| Compound | Space group | System | Functional | Remark | Result |
|---|---|---|---|---|---|
| Pr$_2$PbGe$_2$S$_8$ | Cc, no. 9 | - | ML-r²SCAN+rVV10 | - | shear modulus μ 19 GPa |
| VIr3 on diamond(110) | - | - | ML-r²SCAN with HSE06 band edges | this method failed a lab check | electron injection barrier 4.3 eV |
| largely disordered AgRe/HfO$_2$ | - | - | ML-DFT-r2SCAN | a learned potential made the glass; this method failed a lab check | eWF 4.0 eV |
| beryllium silicon nitride (BeSiN$_2$) | Pna2$_1$, no. 33 | substitutional phosphorus on the silicon site, at the allowed chemical potentials that minimize its formation energy | ML-r²SCAN with HSE06 band edges | further charges may be stable | midgap formation energy 0.4 eV |
| Zn$_3$Ir$_4$Mn | P4/mmm, no. 123 | - | ML-DFT-r2SCAN | - | bulk modulus B$_0$ 235 GPa |
| Al2CuGe3Se8 | Cmmm | - | ML-DFT-HSE06 | - | predicted band-gap energy 0.0 eV |
| non-crystalline Al$_{0.73}$B$_{0.27}$O$_{0.734}$N$_{0.51}$ | - | - | ML-r²SCAN+rVV10 | a learned potential made the glass | dens. 2.9 g/cm3 |
| ScAuSn(110) [F$\bar{4}$3m] covered by Pd(111) [Fm$\bar{3}$m] | - | - | ML-r²SCAN+rVV10 with HSE06 band edges | this method failed a lab check | electron injection barrier 0.2 eV |
| aluminium vanadate (AlVO$_4$) | P$\bar{1}$, no. 2 | substitutional fluorine on the oxygen site | ML-DFT-HSE06 | further charges may be stable | charge-state transition level (+1/0) referenced to the VBM 2.5 eV |
| non-crystalline Fe$_{10}$Si$_{90}$ | - | - | ML-DFT-r2SCAN | a learned potential made the glass; the modulus is about 15% above a fully relaxed glass's | Young's modulus 110 GPa |
| non-crystalline 69.5K$_2$O-30.5MgO (mol%) | - | - | ML-DFT-HSE06 | a learned potential made the glass | predicted band gap E$_g$ including band-tail states 3.1 eV |
| Ga$_6$CoLa$_2$ | Fm$\bar{3}$m, no. 225 | - | ML-DFT-r2SCAN | - | bulk modulus B$_0$ 78 GPa |
| ScMg$_3$N$_3$ | P6$_3$/mmc, no. 194 | neutral nitrogen vacancy, N-rich chemical potentials | ML-DFT-r2SCAN | - | energy of formation 3.6 eV |
| non-crystalline 43WO$_3$-38GeO$_2$-19SnO$_2$ (mol%) | - | - | ML-DFT-r2SCAN | a learned potential made the glass | dielectric constant κ (static) 9 |
| CrOHCl$_2$ | C2/c, no. 15 | - | ML-PBEsol+U | - | ε$_∞$ 3.9 |
| Te$_2$S$_3$F$_2$ | P$\bar{1}$, no. 2 | sulfur-on-fluorine antisite, at the allowed chemical potentials that minimize its formation energy | ML-r²SCAN+rVV10 with HSE06 band edges | further charges may be stable | midgap formation energy 0.7 eV |
| CaTa/ZrO$_2$ | - | - | ML-DFT-r2SCAN | a learned potential made the glass; this method failed a lab check | eWF 3.5 eV |
| SiHfS$_4$ | Cmmm, no. 65 | (010) surface plane | ML-r²SCAN+U | - | ionization energy 6.4 eV |
| CoAl(110)/BaF$_2$(111) (fluorite structure) stack | - | - | ML-r²SCAN+rVV10 | this method failed a lab check | ideal work of separation 0.5 J m⁻² |
| Mg$_3$Si$_3$Ru$_2$S$_9$O$_3$ | I$\bar{4}$m2, no. 119 | - | ML-DFT-HSE06 | - | predicted band-gap energy 1.9 eV |
| InAsP (P content 12.5%)/In$_{0.1875}$Al$_{0.0625}$Ga$_{0.75}$As (substrate: GaP(001)) | - | - | ML-HSE06 + spin-orbit coupling | this method failed a lab check | valence band lineup (InAs$_{0.875}$P$_{0.125}$ measured from In$_{0.1875}$Al$_{0.0625}$Ga$_{0.75}$As) 0.2 eV |
| MnLi$_{17}$N$_6$ | Pmm2, no. 25 | - | ML-DFT-HSE06 | - | predicted band-gap energy 0.3 eV |
| amorphous Ta88Si12 oxynitride with 41% N | - | - | ML-r²SCAN with HSE06's shift | a learned potential made the glass; this method failed a lab check | predicted Tauc gap energy E$_T$ 3.3 eV |
| IrMnTiHf | F$\bar{4}$3m, no. 216 | neutral manganese vacancy, Mn-rich chemical potentials | ML-DFT-r2SCAN | - | energy of formation 0.7 eV |
| IrCu$_4$TiO$_{10}$ | Pnna, no. 52 | - | ML-DFT-r2SCAN | - | shear modulus μ 67 GPa |
| Ca2ZrIr3 | P63/mmc | - | ML-DFT-r2SCAN | - | Drude plasma energy ħΩ_p 3.7 eV |
| GaAsP (P content 25%)/Al$_{0.625}$Ga$_{0.375}$As$_{0.625}$Sb$_{0.375}$ (substrate: InP(001)) | - | - | ML-HSE06 + spin-orbit coupling | this method failed a lab check | conduction band lineup (Al$_{0.625}$Ga$_{0.375}$As$_{0.625}$Sb$_{0.375}$ measured from GaAs$_{0.75}$P$_{0.25}$) 0.6 eV |
| SnBiAgS$_4$ | Imma, no. 74 | - | ML-r²SCAN+rVV10 | - | electron band mass 0.27 m0 |
| Cr2O3 | P2/m | - | ML-DFT-r2SCAN | - | average linear thermal expansivity at room temperature 5 ×10⁻⁶ K⁻¹ |
| Li2Cu2O3 | P-1 | - | ML-DFT-HSE06 | - | predicted band-gap energy 3.1 eV |
| AlAsP (P content 50%)/In$_{0.4375}$Ga$_{0.5625}$As$_{0.1875}$P$_{0.8125}$ (substrate: AlAs$_{0.0625}$P$_{0.9375}$(110)) | - | - | ML-HSE06 + spin-orbit coupling | this method failed a lab check | conduction band lineup (In$_{0.4375}$Ga$_{0.5625}$As$_{0.1875}$P$_{0.8125}$ measured from AlAs$_{0.5}$P$_{0.5}$) 0.2 eV |
| a-SiO$_2$/a-HfO$_2$ interface with Al–Po oxide interlayer (cation ratio 50:50) | - | - | ML-DFT-r2SCAN | a learned potential made the glass; this method failed a lab check; the HfO2 is largely crystalline | ΔV$_{th}$ -0.60 V |